Properties predicted by machine learning for possibly hypothetical materials (not simulated directly):

At the ML-r2SCAN+U and HSE06 level, La3BiMn8O20 in Pm shows an electronic permittivity of 5.29.
At the ML-r2SCAN with HSE06 band edges level, HfMo2 on InGaAs2(001) (remark: this method failed a lab check) shows an electron barrier of -0.11 eV.